Learned estimates of DFT results for real and hypothetical materials.

With ML-r2SCAN meta-GGA, we obtain for monoclinic HfCuCsTe3 (P2_1/m, #11) a ΔE_f of -0.96 eV atom⁻¹.

Calculations on CsHSeO3 (P-1) with ML-r2SCAN+rVV10 yield a ΔE_f of -1.33 eV atom⁻¹.